Compound & Symmetry & System & Theory & Remark & Result \\
\hline
F16HfSr4Zr & C2/m & - & ML-r2SCAN meta-GGA & without LO-TO splitting & highest zone-center phonon 570 cm⁻¹ \\
CaO10SrZr4 & P4/ncc & Sr diffusion via vacancies, ion charge: 2, path: the easiest & ML-HSE06 on a learned potential's paths & - & migration barrier 3.33 eV \\
In2Pt3Si2Y5 & Cm & - & ML-r2SCAN meta-GGA & - & plasma frequency 2.64 eV \\
ScAlN2(010) [wurtzite (10-10)]/CuCl(110) junction & - & - & ML-r²SCAN+rVV10 with HSE06 band edges & - & valence offset (film less substrate) -0.98 eV \\